README: all listed values are machine-learned estimates of what the stated method would give and should not be cited as calculations or measurements. Some random noise has been added.

The ML-r2SCAN data give the segregation energy for the Pt2Si (ThH2 type)/SiGe(110) heterointerface hosting an interstitial F atom (remark: an idealized interface) as -0.48 eV.
Q: What is the ML-r2SCAN minimum segregation energy (interface minus semiconductor interior, at the most favourable site) for interstitial vanadium at the Mg2La/Si(111) interface (remark: an idealized interface)? A: -1.9 eV.
The dopant segregation energy that ML-r2SCAN assigns to Zn at a site normally held by Si at the interface of Y3Ge5 on Si(111) (remark: an idealized interface) is -1.6 eV.
With the ML-r2SCAN functional, the segregation energy (best interface site versus semiconductor bulk, negative values favour pile-up) for one Pt atom in an interstitial position at the interface that Ge(111) forms with La5Si3 (remark: an idealized interface) works out to -3.3 eV.
The segregation energy for Sb on a host lattice site at the interface of CoSi2 on Si(111) (remark: an idealized interface), according to ML-r2SCAN, is -1.3 eV.
The ML-r2SCAN best-site segregation energy (interface minus semiconductor interior) for interstitial Au at the interface that Si(110) forms with W (remark: an idealized interface) is -2.8 eV.
